## BaTh(BO3)2 in R-3
ML-r2SCAN meta-GGA results
highest polar LO phonon frequency: 1358 cm^-1

## Na2Sr3Cd6Te6Se4 in C2/m
ML-r²SCAN+rVV10 and r²SCAN results
highest polar LO phonon frequency: 214 cm^-1

## Na2ZrO3 in C2/c
ML-r2SCAN meta-GGA results
highest polar LO phonon frequency: 684 cm^-1

## Na2O2 in Pnma
ML-r2SCAN meta-GGA results
highest polar LO phonon frequency: 748 cm^-1

## PdB2O4 in I-42d
ML-r2SCAN meta-GGA results
highest polar LO phonon frequency: 1185 cm^-1

## AgScHfSe4 in Imma
ML-r²SCAN and r²SCAN+rVV10 results
highest polar LO phonon frequency: 277 cm^-1

## FrCoF3 in C2/m
ML-r²SCAN+U and HSE06 results
highest polar LO phonon frequency: 465 cm^-1

## Mg3P4 in Pma2
ML-r²SCAN+rVV10 and r²SCAN results
highest polar LO phonon frequency: 462 cm^-1

## MoWO6 in R3
ML-r2SCAN meta-GGA results
highest polar LO phonon frequency: 1025 cm^-1

## Ca3Al4B2Pt3O18 in C2/m
ML-r2SCAN meta-GGA results
highest polar LO phonon frequency: 1192 cm^-1

## NaTiGe2O6 in C222
ML-r²SCAN+U and HSE06 results
highest polar LO phonon frequency: 915 cm^-1

## KSc2F7 in Cmmm
ML-r2SCAN meta-GGA results
highest polar LO phonon frequency: 647 cm^-1

## Sr2SnO4 in Imma
ML-r2SCAN meta-GGA results
highest polar LO phonon frequency: 637 cm^-1

## SrAu2MnS4 in R3m
ML-r²SCAN and r²SCAN+rVV10 results
highest polar LO phonon frequency: 382 cm^-1

## CaNi3O5 in Cmcm
ML-r²SCAN+U and HSE06 results
highest polar LO phonon frequency: 670 cm^-1

## Li15Sb2P3O20 in P-1
ML-r²SCAN and PBEsol+U results
highest polar LO phonon frequency: 1114 cm^-1

## Ba2TiS4 in P2_1/m
ML-r²SCAN+rVV10 and r²SCAN results
highest polar LO phonon frequency: 488 cm^-1

## CaFeCe(PO4)3 in R3c
ML-r²SCAN+U and HSE06 results
highest polar LO phonon frequency: 1213 cm^-1

## MnGa2SeS3 in P1
ML-r²SCAN and HSE06 results
highest polar LO phonon frequency: 377 cm^-1

## NaTlHPO3 in C2
ML-r²SCAN and r²SCAN+rVV10 results
highest polar LO phonon frequency: 2485 cm^-1

## BaPm2O4 in Fd-3m
ML-r2SCAN meta-GGA results
highest polar LO phonon frequency: 513 cm^-1

## TiSnO4 in I-4m2
ML-r2SCAN meta-GGA results
highest polar LO phonon frequency: 821 cm^-1

## Ba2Ca2Fe4B2O13 in R3m
ML-r²SCAN+U and HSE06 results
highest polar LO phonon frequency: 1253 cm^-1

## Sr4NiO6 in R-3c
ML-r²SCAN+U and HSE06 results
highest polar LO phonon frequency: 565 cm^-1

## BaAgAuGeS4 in C2
ML-r²SCAN+rVV10 and r²SCAN results
highest polar LO phonon frequency: 411 cm^-1

## Cs6Al2GaCu3F21 in Imma
ML-r²SCAN+U and HSE06 results
highest polar LO phonon frequency: 699 cm^-1

## Ga7FeP8 in F-43m
ML-r2SCAN meta-GGA results
highest polar LO phonon frequency: 393 cm^-1

## Ba2Ca2As2O in I4/mmm
ML-r²SCAN+rVV10 and r²SCAN results
highest polar LO phonon frequency: 382 cm^-1

## CaCr6O16 in P2/m
ML-r²SCAN+U and HSE06 results
highest polar LO phonon frequency: 1095 cm^-1

## Co2V2O5(SO3)2 in P2_1/m
ML-r²SCAN+U and HSE06 results
highest polar LO phonon frequency: 1229 cm^-1

## CaCr2VO6 in P21/c
ML-r²SCAN+U and HSE06 results
highest polar LO phonon frequency: 761 cm^-1

## CH8N4O4S in P-1
ML-r²SCAN+U and HSE06 results
highest polar LO phonon frequency: 3719 cm^-1